Compound  Symmetry  System  Theory  Remark  Result
As1 B7 O12  P-1  -  ML-HSE06  -  predicted band gap 6.72 eV
amorphous Si48Zr27Mg25 oxynitride with 32% N  -  -  ML-r2SCAN+rVV10  a learned potential made the glass  dens. 3.64 g cm⁻³
Al1 Li2 N3 Sn1  Pca2_1  -  ML-r²SCAN  -  total (electronic + ionic) dielectric constant 10.9
interface between Ni2In3 and β-Ga2O3 (001)  -  -  ML-r²SCAN  -  specific interfacial energy 1.38 J/m²
magnesium aluminate (100)/SrTiN2 (001) stack  -  -  ML-r2SCAN+rVV10 with HSE06 band edges  -  valence-band offset (MgAl2O4 minus SrTiN2) -3.41 eV
LiCu2PSe4  Pmn21  (120) surface  ML-r2SCAN+rVV10  -  γ_surf 0.35 J/m²
Cs2 Mg1 Se2  Ibam  -  ML-r2SCAN+rVV10  -  K0 19.7 GPa
Ca2 Ga1 In3 La2  Cmm2  -  ML-r²SCAN  -  K0 44.2 GPa
F2 Ga2 O4 Pd1  Pnma  -  ML-r²SCAN  -  isotropic average of the lattice thermal conductivity tensor at 300 K without isotopic disorder (phonon Boltzmann equation, r2SCAN meta-GGA) 16.4 W m-1 K-1
Zr3Sb12TePb3Se23  P3m1  Se vacancy, in the growth that favours it most  ML-r2SCAN+rVV10 with HSE06 band edges  further charges may be stable  midgap formation energy 1.13 eV
amorphous SiO2/HfO2 with a mixed-oxide dipole layer (75% Ce, 25% Dy)  -  -  ML-r²SCAN  a learned potential made the glass; this method failed a lab check; the HfO2 is largely crystalline  Vth change -0.458 V
cadmium telluride/Al0.6875In0.3125Sb grown on CdTe(001)  -  -  ML-HSE06+SOC  this method failed a lab check  valence-band offset (CdTe minus In0.3125Al0.6875Sb) -0.54 eV
Ge1 Mg4 O16 Ti5(20-3) surface  Cm  -  ML-r²SCAN  -  γ_surf 1.10 J/m²
Cd3 N4 Sc1(201) surface  Cmmm  -  ML-r²SCAN  -  work function Φ 4.11 eV
Ge1 Na2 S3  P-1  S_i center  ML-HSE06  further charges may be stable  (0/1-) acceptor level above the valence band 2.53 eV
Pmmn Cu3Sn(100) on I4/mcm Zr2Si(001)  -  -  ML-r2SCAN+rVV10  this method failed a lab check  ideal work of separation (W_sep) 3.32 J/m²
Bi3 Ga4 Mo1 O12  R3c  Cu_i center  an ML model of the study of a defect (r2SCAN, against HSE06's band edges)  further charges may be stable  formation energy of the defect with the Fermi level at mid-gap, under growth conditions that favour it 2.60 eV
Mn  P4132  dilute Sc solute  ML-r²SCAN  -  solution energy E_sol (elemental solute reference) 0.10 eV
Ca2 Cu2 S3(10-12) surface  P6_3/mmc  -  ML-r²SCAN  -  OH adsorption energy using the regularized-restored SCAN (r²SCAN) functional -0.38 eV
Hf4 Ir1 Ni1  F-43m  -  ML-r²SCAN  -  ΔHf -0.56 eV atom⁻¹
Al1 In1 Sr3  P-1  -  ML-r²SCAN  -  resistivity ρ at 300 K 98 uOhm cm
amorphous P0.7Y0.3O1.6N0.4 on GaAs  -  -  ML-r2SCAN with hybrid band edges  a learned potential made the glass; this method failed a lab check  CBO (P0.7Y0.3O1.6N0.4 minus GaAs) 3.49 eV
Sr6AmO8  Fm-3m  -  ML-HSE06  -  predicted band gap 2.73 eV
lead zirconate/LaY0.75Sc0.25O3 grown on SrTiO3(001)  -  -  an ML model of a dielectric-dependent hybrid+SOC  this method failed a lab check  valence-band offset (PbZrO3 minus LaSc0.25Y0.75O3) 0.82 eV
YScON glass (36.9 at.% Y, 4.6 at.% Sc, 51.6 at.% O and 7 at.% N)  -  -  ML-r2SCAN+rVV10  a learned potential made the glass  tensile modulus 111 GPa
largely disordered Zn on amorphous Al2O3  -  -  ML-r²SCAN  a learned potential made the glass; this method failed a lab check  gate electrode EWF 3.96 eV
Zn2As2O7  C2/m  -  ML-HSE06  -  electronic part of the relative permittivity (εel) 3.33
Ca8Au2Sn  C2/m  -  ML-r²SCAN  -  K0 29.7 GPa
Li3 Nb4 O12 V1(011) surface  P1  -  ML-RPBE  -  E_ads(C) from RPBE 3.70 eV
ZrAlON glass (30.8 at.% Zr, 4.6 at.% Al, 56.9 at.% O and 7.8 at.% N)  -  -  ML-r2SCAN+rVV10  a learned potential made the glass  dens. 5.30 g cm⁻³
Y-doped Ag at 400 K  -  -  ML-r²SCAN  -  free energy of grain boundary segregation -0.48 eV
C13H13AgN2O2S  P-1  -  ML-r2SCAN+rVV10  -  K0 15.3 GPa